Surrogate-model predictions

We ran ML-r2SCAN+rVV10 on Imm2 Cu2SnTe3(010) on I4/mmm Ca2ZnN2(001) (remark: this method failed a lab check: work of separation) and found that its separation work is 0.62 J m-2.
We ran ML-r2SCAN+rVV10 on a cubic V₃Sn(111)/trigonal MgAl₂C₂(0001) junction (remark: this method failed a lab check: work of separation) and found that its separation work is 2.91 J m-2.
We ran ML-r2SCAN+rVV10 on I4/m Hf5Te4(110) on P4/mmm NbRu(101) and found that its separation work is 2.44 J m-2.
We ran ML-r2SCAN+rVV10 on Ta(110) on top of B-terminated MoB₂(0001) (rhombohedral MoB₂ type) (remark: this method has passed no lab check, and failed one on pairs that react) and found that its ideal work of separation (W_sep) is 6.12 J m-2.
We ran ML-r2SCAN+rVV10 on a hexagonal NbN(101̄0)/rhombohedral KNdTe₂(101̄1) junction (remark: this method failed a lab check: work of separation) and found that its separation work is 0.46 J m-2.
We ran ML-r2SCAN+rVV10 on a cubic LaRu₂(110)/monoclinic PbTi₃O₇(100) junction (remark: this method failed a lab check: work of separation) and found that its separation work is 1.97 J m-2.
We ran ML-r2SCAN+rVV10 on a tetragonal AlInAs₂(100) [zincblende (110)]/tetragonal AlGaAs₂(112) [zincblende (110)] junction and found that its separation work is 1.88 J m-2.
We ran ML-r2SCAN+rVV10 on Pt(001) on top of MgB₂(101̄1) (aluminium diboride type) (remark: this method has passed no lab check, and failed one on pairs that react) and found that its ideal work of separation (W_sep) is 4.19 J m-2.